# A fitted model's guesses

compound  symmetry  case  functional  remark  result
NaCu3HgAu3  P4/mmm  -  ML-r²SCAN+rVV10  -  estimated band gap Eg 0.0 eV
TiSe₂(0001)/MgF₂(100) junction  -  -  ML-r²SCAN+rVV10  this method failed a lab check  interface separation energy 0.2 J/m2
(100) O6 Tb3 Y1 surface  Ia3̄  -  ML-r²SCAN+rVV10  4f levels left out  ionization potential 4.7 eV
orthorhombic perovskite-type LaScO₃(100) with a CuZn(110) overlayer  -  -  ML-r²SCAN+rVV10  this method failed a lab check  work of interfacial separation per unit area 1.1 J/m2
(310) Be1 Mo1 Os1 surface  Ima2  -  ML-RPBE  -  E_surf 2.8 J/m2
Ru(0001) contact to single-layer Sb₂Te₃  -  -  ML-r²SCAN+rVV10 with HSE06 band edges  this method failed a lab check  electron Schottky barrier -0.3 eV
Sc4Pt5  P4/m  (111) surface  an ML model of the study of adsorption in HSE06 (starting from r²SCAN's structures)  -  ΔE_ads(CO) at the HSE06 level -1.6 eV
Zn3Zr2O7  Cmc21  neutral O vacancy, O-rich  ML-r2SCAN meta-GGA  -  ΔEf 5.0 eV
ThTi6ZrO16  P-42m  -  ML-r2SCAN meta-GGA  -  bulk modulus K 190 GPa
Ag6 Au6 Pd3 Ru5 V3  R3m  -  ML-r2SCAN meta-GGA  -  shear modulus μ 44 GPa
(101) Gd4 O20 Si1 W4 surface  I4₁/a  -  ML-r2SCAN meta-GGA  -  E_surf 0.9 J/m2
Pd₃B(010)/RbLuO₂(0001) interface  -  -  ML-r²SCAN+rVV10 with HSE06 band edges  this method failed a lab check  electron Schottky barrier 4.4 eV
(112̄1) Na3 O7 Si2 Y1 surface  P6₃  -  ML-r2SCAN meta-GGA  -  E_surf 1.2 J/m2
β-MoTe₂(001)/Ge₂Sb₂Te₅(0001) interface  -  -  ML-r²SCAN+rVV10 with HSE06 band edges  this method failed a lab check  electron Schottky barrier 0.3 eV
Ge1 Sb1 Se1  Pnna  -  ML-r²SCAN+D4  -  shear modulus μ 13 GPa
trigonal boria-type B₂O₃(011̄1) with a Sb(0001) overlayer  -  -  ML-r²SCAN+rVV10 with HSE06 band edges  -  electron Schottky barrier 3.2 eV